- Sr2Pd2Bi (Immm), (010) surface: ML-r²SCAN+rVV10 surface energy γ 0.9 J/m2
- Ti₄As (P2/m, monoclinic), (101̄)-oriented surface: ML-r2SCAN surface energy γ 1.8 J/m2
- LuPt4Si (P6/mmm), (11-23) surface: ML-PBEsol surface energy γ 1.7 J/m2
- As₂S₃ (C2/m, monoclinic), (310)-oriented surface: ML-r²SCAN+D4 surface energy γ 0.2 J/m2
- Ni₅PdCu₆ (Immm, orthorhombic), (123)-oriented surface: ML-r2SCAN surface energy γ 1.8 J/m2
- Y₆AsO₁₂ (R3̄, rhombohedral), (32̄1̄2)-oriented surface: ML-r2SCAN surface energy γ 1.0 J/m2
- Ba(BrO3)2 (C2/c), (11-1) surface: ML-r²SCAN+U surface energy γ 0.2 J/m2
- Pt₂In₃ (P3̄m1, trigonal), (011̄1)-oriented surface: ML-r²SCAN+rVV10 surface energy γ 1.1 J/m2